- CaCoZn2Ga [P4/mmm]: ML-r2SCAN bare plasma frequency ω_pl 2.61 eV
- Au2LaSi2 [I4/mmm, #139]: ML-r2SCAN bare plasma frequency ω_pl 4.95 eV
- La2Rh4SnAs3 [P-4m2]: ML-r2SCAN bare plasma frequency ω_pl 3.45 eV
- NbTi4C4 [I4/m, #87]: ML-r2SCAN bare plasma frequency ω_pl 3.72 eV
- Ta3HfC2As2 [P3m1, #156]: ML-r2SCAN bare plasma frequency ω_pl 4.36 eV
- Ta4BaO6 [P4/mmm, #123]: ML-r2SCAN bare plasma frequency ω_pl 3.36 eV
- Ni4Ti3 [R-3, #148]: ML-r2SCAN bare plasma frequency ω_pl 2.32 eV
- Zn2BeZr8Ca3Sb2 [P-6m2, #187]: ML-r2SCAN bare plasma frequency ω_pl 2.18 eV
- TaZr5Sb3 [P4mm, #99]: ML-r2SCAN bare plasma frequency ω_pl 3.05 eV
- NbScCSe [P-6m2, #187]: ML-r2SCAN bare plasma frequency ω_pl 1.73 eV
- Pt13Cu3Cr3AlLa4 [P3, #143]: ML-r2SCAN bare plasma frequency ω_pl 1.86 eV
- MgNi2Se6 [P-6m2, #187]: ML-r2SCAN+rVV10 bare plasma frequency ω_pl 2.93 eV